Machine-learning estimates for materials that may not exist (not first-principles results).

With ML-RPBE, we obtain for the (112) surface of CaCoPd5Sb (P4/mmm) an adsorption energy of S by RPBE of -1.52 eV. With ML-r2SCAN, we obtain for the (001) surface of PbHf2O2 (I4/mmm) an adsorption energy of NH3 by r2SCAN of -1.01 eV. Calculations on the (11-1) surface of Sc4GaAsSe2 (P2/m) with ML-RPBE yield an adsorption energy of CO by RPBE of -0.87 eV. Calculations on the (100) surface of Zr4Ru7Si2Sb2 (P-421m) with ML-RPBE yield an adsorption energy of OH by RPBE of -1.26 eV. With an ML model of the study of adsorption in HSE06 (starting from r2SCAN's structures), we obtain for the (112) surface of NiCu (I41/amd) an adsorption energy of CO by HSE06 of -2.02 eV. Calculations on the (20-1) surface of GaNi5 (Cm) with ML-RPBE yield an adsorption energy of COOH by RPBE of -0.73 eV. With an ML model of the study of adsorption in HSE06 (starting from r2SCAN's structures), we obtain for the (30-32) surface of Hf6RhCr2 (P-62m) an adsorption energy of CO by HSE06 of -3.33 eV. Calculations on the (100) surface of PdAu8In2 (C2/m) with ML-RPBE yield an adsorption energy of S by RPBE of -0.08 eV.